| formula | space group | system | method | remark | result |
|---|---|---|---|---|---|
| Ca5Sb3 on β-Ga2O3(100) | - | - | ML-r²SCAN with HSE06 band edges | this method failed a lab check | φ_Bn 0.08 eV |
| Al3 C3 Sc1 | No. 194 | Al on the C site | ML-HSE06 | further charges may be stable | acceptor ionization energy (-1/0) 0.63 eV |
| non-crystalline Y0.54Al0.25Si0.21O1.6 | - | - | ML-r2SCAN | a learned potential made the glass | E_form -3.46 eV/atom |
| Gd2 O15 W4 | No. 8 | - | ML-GW (G0W0@r²SCAN) | - | predicted electronic band gap 6.46 eV |
| Bi6 Na1 O15 Ta1 Te1 | No. 161 | Na_Ta–Ta_Na double antisite, charge: 0 | ML-r2SCAN | - | formation energy of a close antisite pair 1.89 eV |
| Ga1 O6 Sc3 | No. 36 | - | ML-r2SCAN | - | ion-clamped dielectric constant (r²SCAN) 4.36 |
| Hf1 Ni2 O4(1 1 0) | No. 76 | from the bulk band edges | ML-r2SCAN | - | ionization potential 5.44 eV |
| ZrWSe4 | P21/m | (100) surface | ML-r²SCAN+rVV10 | - | surface energy σ 0.16 J/m² |
| non-crystalline B-Zr (20 at.% Zr, balance B, 2.391 g/cc) | - | - | ML-r²SCAN+rVV10 | a learned potential made the glass | E_form -0.24 eV/atom |
| Ba3Zn2Sn7 | P2/m | (20-1) surface | ML-r²SCAN+rVV10 | - | electron work function 3.52 eV |
| ZrVO4 | P2/c | - | ML-r2SCAN | - | bulk modulus B_0 223 GPa |
| TiIr3 (110) [Pm-3m] deposited on Pt (111) [Fm-3m] | - | - | ML-r²SCAN+rVV10 | this method failed a lab check | W_sep 5.19 J/m² |
| Ag2Al2Se3Te | C2 | Al vacancy | ML-HSE06 | further charges may be stable | acceptor ionization energy (-1/0) 0.72 eV |
| Mg11In9Ga4 | C2 | - | ML-r2SCAN | - | bulk modulus B_0 47.2 GPa |
| Te3 Zr4(1 0 0) | No. 220 | - | ML-r²SCAN+D4 | - | surface energy σ 0.98 J/m² |
| CdGa4As4Se | P1 | - | ML-r²SCAN+rVV10 | - | lattice contribution to the thermal conductivity at 300 K (directional average, single isotope per element, r2SCAN + BTE) 10.3 W m-1 K-1 |